Crystal & Symmetry & Case & Functional & Remark & Result \\
\hline
non-crystalline Ge$_{28.3}$Mg$_{9.4}$O$_{54.8}$N$_{7.5}$ & - & - & an ML model of a learned potential & - & density 3.6 g/cm³ \\
Ba$_2$MgB$_2$S$_6$ & C2/m & T = 300 K & ML-DFT (r2SCAN) & - & isotopically pure lattice thermal conductivity 1.5 W/(m K) \\
ordered InSb$_{0.125}$P$_{0.875}$ & F-43m & - & ML-DFT (r2SCAN) & without LO-TO splitting & highest zone-center phonon 323 cm⁻¹ \\
β-Al0.75Ga1.25O3/β-In0.25Ga1.75O3 on β-Al0.75In0.5Ga0.75O3(001) & - & - & an ML model of a dielectric-dependent hybrid + spin-orbit coupling & this method failed a lab check & hole barrier from the first layer into the second 0.0 eV \\
a-Ta$_{0.5}$Eu$_{0.5}$O$_{1.27}$N$_{0.32}$/GaN stack & - & - & ML-r²SCAN with hybrid band edges & a learned potential made the glass; this method failed a lab check & electron barrier 1.2 eV \\
RuNiZnAl & Pmmm & - & ML-DFT (r2SCAN) & - & plasma frequency 5.0 eV \\
V$_8$C$_3$N$_2$ & C2/m & - & ML-DFT (PBEsol) & - & bulk modulus 268 GPa \\
K2S & I4/mcm & (211) surface & ML-r²SCAN+rVV10 & - & ionization energy 2.9 eV \\